Estimates, from a fitted model

Each compound, then its ML-estimated workfunction [electron volts]
CuSb2S4: 5.2
La0.9Tb0.1B6.09: 2.9
SrGa21Ir9: 4.2